Machine-learning estimates, not calculations

crystal; theory; remark; W_sep [J/m²]
Fe(111) (Im-3m)/MoTe2(001) (P2_1/m); ML-predicted r²SCAN+rVV10; -; 1.5
Ta-ended Ta2N(0001) covered by Ag(001); ML-predicted r²SCAN+rVV10; this method has passed no lab check, and failed one on pairs that react; 3.3
Nb5Se4(100) (I4/m)/MgWO4(010) (P2/c); ML-predicted r²SCAN+rVV10; this method failed a lab check: work of separation; 0.2
B-ended MgB2(10−14) covered by Pd(001); ML-predicted r²SCAN+rVV10; this method has passed no lab check, and failed one on pairs that react; 4
Fm-3m Pt(111) on Pmc21 AlInN2(010) [wurtzite (10-10)]; ML-predicted r²SCAN+rVV10; this method failed a lab check: work of separation; 2.7
C(0001) (P6_3/mmc)/GeTe(100) (Fm-3m); ML-predicted r²SCAN+rVV10; this method failed a lab check: work of separation; 0.3
PtSb(10-10) (P6_3/mmc)/PrScO3(100) (Pnma); ML-predicted r²SCAN+rVV10; this method failed a lab check: work of separation; 1
P4/nmm ZrSiSe(001) on P63/mmc Tl(10-10); ML-predicted r²SCAN+rVV10; -; 0.6
NdGa2(10-11) (P6/mmm)/IrO2(110) (P4_2/mnm); ML-predicted r²SCAN+rVV10; -; 3.6
Pm-3n Nb3Ge(111) on Fm-3m Cu(110); ML-predicted r²SCAN+rVV10; -; 3.9
Cu3Sn(100) (Pmmn)/CuAlO2(11-20) (R-3m); ML-predicted r²SCAN+rVV10; this method failed a lab check: work of separation; 1.1
NbAs(101) (I4_1md)/Ba3P4(110) (Fdd2); ML-predicted r²SCAN+rVV10; this method failed a lab check: work of separation; 1.8
LaPt2(100) (Fd-3m)/CuAu(101) (P4/mmm); ML-predicted r²SCAN+rVV10; -; 2.5
Pm-3m ScPt3(100) on P4/mbm V3B2(201); ML-predicted r²SCAN+rVV10; -; 4.7
6H SiC(0001)B/SnS2(0001) (P-3m1); ML-predicted r²SCAN+rVV10; -; 1.1
P6/mmm ZrB2(10-11) on Ia-3 La2O3(110); ML-predicted r²SCAN+rVV10; this method failed a lab check: work of separation; 1.3
Nb3Pt(111) (Pm-3n)/CrSb(0001) (P6_3/mmc); ML-predicted r²SCAN+rVV10; -; 3.5
R-3 CaPtF6(01-12) on P-3m1 Ba5Ta4O15(0001); ML-predicted r²SCAN+rVV10; -; 0.5
Zr-ended Zr2SnC(0001) covered by Pd(111); ML-predicted r²SCAN+rVV10; this method has passed no lab check, and failed one on pairs that react; 5.3
Pd2B(010) (Pnnm)/CaPtF6(01-12) (R-3); ML-predicted r²SCAN+rVV10; this method failed a lab check: work of separation; 0.8
LaS(100) (Fm-3m)/Ir(111) (Fm-3m); ML-predicted r²SCAN+rVV10; -; 2.9
V3B2(110) (P4/mbm)/Sb2Se3(100) (Pnma); ML-predicted r²SCAN+rVV10; this method failed a lab check: work of separation; 3.1
Fm-3m Co(110) on P63/mmc Os(10-11); ML-predicted r²SCAN+rVV10; -; 5.3
IrSi(010) (Pnma)/SrAl4O7(100) (C2/c); ML-predicted r²SCAN+rVV10; this method failed a lab check: work of separation; 0.8
RuB2(001) (Pmmn)/PdHg(110) (P4/mmm); ML-predicted r²SCAN+rVV10; -; 2.8
V3Si(111) (Pm-3n)/Ta3AlC2(0001) (P6_3/mmc); ML-predicted r²SCAN+rVV10; -; 4.5
KrF2(101) (I4/mmm)/BN(110) (F-43m); ML-predicted r²SCAN+rVV10; -; 2.2
AgMg(110) on SrO(001) (rock salt structure); ML-predicted r²SCAN+rVV10; this method failed a lab check: a work of adhesion's change between two substrates; 0.7
Pbam Ru5Si3(110) on I4/mmm Pt2Si(112); ML-predicted r²SCAN+rVV10; -; 4.1
CoPt(001) (P4/mmm)/Sr2ZnN2(001) (I4/mmm); ML-predicted r²SCAN+rVV10; this method failed a lab check: work of separation; 1.1
Fm-3m TaC(100) on Im-3m Ra(100); ML-predicted r²SCAN+rVV10; -; 1.1
Ti2O(10-10) (P-3m1)/Zr5Si3(10-11) (P6_3/mcm); ML-predicted r²SCAN+rVV10; -; 4